We used a machine-learned model to estimate what the named method would give for every value below; these are not calculations or measurements. Some random noise has been added.

Turning to a single Ru adatom directly beside the Cu_W substitutional defect in monolayer WS2, the estimated HSE06 association energy (energy released on pairing, with all species neutral) amounts to 4.74 eV.
The estimated HSE06 binding energy (neutral pair relative to its separate neutral parts, positive if bound) for the nearest-neighbour pair of substitutional C on the O site and the Sb-on-O substitution in SnO2 is 1.60 eV.
The estimated HSE06 value of the pair binding energy for Cl occupying one O site directly beside one Br atom in place of a host O atom in GeO2 (P3121) (remark: all defects neutral) is about -0.10 eV.
For an extra Na atom between lattice sites and a single In atom replacing Cd on neighbouring sites in CdTe, we find the estimated HSE06 defect-pair binding energy (all species neutral, positive for attraction) to be 0.1 eV.
According to estimated HSE06, the pairing energy (isolated neutral defects minus neutral pair, positive if bound) for β-Ga2O3 with the Zr-on-Ga substitution sitting right next to one B atom in an interstitial position equals about -0.5 eV.
What does estimated HSE06 give for the defect binding energy (pair and separate parts all uncharged, positive means bound) of the H interstitial and interstitial Ti side by side in hexagonal La2O3? 1.76 eV.
Next is Ag at an interstitial site as a nearest neighbour of one vanadium atom in an interstitial position in fluorite CaF2, where estimated HSE06 puts the pair stabilization energy (energy saved by combining two neutral defects into a neutral complex) at about -0.6 eV.
The short answer is that the estimated HSE06 binding energy (neutral pair relative to its separate neutral parts, positive if bound) for the nearest-neighbour configuration of a single S vacancy and the Cr_Zn substitutional defect in zinc-blende ZnS is about 1.47 eV.
